Surrogate-model predictions

compound, functional, remark, W_sep [J m⁻²]
Ga(010) on RuO2(110) (rutile structure), ML-r2SCAN+rVV10, "this method has passed no lab check, and failed one on pairs that react", 2.23
cubic LaSn₃(110)/cubic V₃Sn(110) interface, ML-r2SCAN+rVV10, -, 3.8
cubic LaPd₃(100)/bcc Nb(100) interface, ML-r2SCAN+rVV10, -, 4.41
Fm-3m ErAs(100) on Fm-3m Au(111), ML-r2SCAN+rVV10, -, 1.7
tetragonal Sn(100)/orthorhombic BaZnOS(001) interface, ML-r2SCAN+rVV10, this method failed a lab check: work of separation, 0.54
Fm-3m Co2FeAl(110) on P63/mmc Pt2B(0001), ML-r2SCAN+rVV10, -, 4.06
rhombohedral RbYS₂(101̄1)/rhombohedral KHoS₂(101̄1) interface, ML-r2SCAN+rVV10, -, 1.11
fcc Pd(100)/hexagonal Tc(0001) interface, ML-r2SCAN+rVV10, -, 4.63
antiperovskite Ti₃AlN(110)/cubic Li₂AgSb(110) interface, ML-r2SCAN+rVV10, this method failed a lab check: work of separation, 2.2
Y(0001) on top of SrMoO₄(112), ML-r2SCAN+rVV10, this method failed a lab check: a work of adhesion's change between two substrates, 2.3
tetragonal CdZnTe₂(100) [zincblende (110)]/rhombohedral RbSmO₂(101̄4) interface, ML-r2SCAN+rVV10, -, 0.46
Fm-3m Al(110) on Fd-3m ScNi2(110), ML-r2SCAN+rVV10, -, 4.35
WC-type MoP(0001)/tetragonal CuAu(110) interface, ML-r2SCAN+rVV10, -, 3.76
Cu(001) on top of ReO₃(110), ML-r2SCAN+rVV10, "this method has passed no lab check, and failed one on pairs that react", 1.06
cubic Ir(100)/spinel ZnCr₂O₄(100) interface, ML-r2SCAN+rVV10, this method failed a lab check: work of separation, 2.52
hexagonal CaAgAs(0001)/trigonal HfS₂(0001) interface, ML-r2SCAN+rVV10, -, 0.71
rhombohedral BiAlO₃(112̄0)/cubic CuI(110) interface, ML-r2SCAN+rVV10, -, 0.51
orthorhombic Pd₃S(001)/rhombohedral Al₂O₃(011̄2) interface, ML-r2SCAN+rVV10, this method failed a lab check: work of separation, 1.23
tetragonal NbP(101)/orthorhombic CaSO₄(100) interface, ML-r2SCAN+rVV10, this method failed a lab check: work of separation, 0.86
cubic MgPd(111)/hexagonal TaB₂(101̄1) interface, ML-r2SCAN+rVV10, -, 2.58
L12 Ni₃Si(111)/hexagonal WS₂(0001) interface, ML-r2SCAN+rVV10, this method failed a lab check: work of separation, 0.9
cubic CoGa(110)/monoclinic Ga₂Se₃(010) interface, ML-r2SCAN+rVV10, this method failed a lab check: work of separation, 1
hexagonal La(0001)/B20 PdGa(110) interface, ML-r2SCAN+rVV10, -, 2.93
B2 HoRh(100)/rhombohedral GeTe(112̄0) interface, ML-r2SCAN+rVV10, this method failed a lab check: work of separation, 2.85
P4/mmm CoPt(101) on P42/mnm TiO2(110), ML-r2SCAN+rVV10, this method failed a lab check: work of separation, 0.81
fcc Au(100)/cubic CdS(110) interface, ML-r2SCAN+rVV10, this method failed a lab check: work of separation, 1.04
cubic TmAu(110)/trigonal SrMg₂Bi₂(101̄1) interface, ML-r2SCAN+rVV10, this method failed a lab check: work of separation, 1.17
Ce(111) on top of TaN-terminated Ta₂N(1̄21̄1), ML-r2SCAN+rVV10, "this method has passed no lab check, and failed one on pairs that react", 3.11
P6/mmm AlB2(0001) on Fm-3m PrH2(110), ML-r2SCAN+rVV10, -, 2.06
orthorhombic InPO₄(011)/ferroelectric orthorhombic ZrO₂(100) interface, ML-r2SCAN+rVV10, -, 1.64
fcc Cu(111)/cubic HfN(100) interface, ML-r2SCAN+rVV10, -, 2.55
tetragonal Ta₂Si(101)/cubic ScSe(100) interface, ML-r2SCAN+rVV10, -, 2.1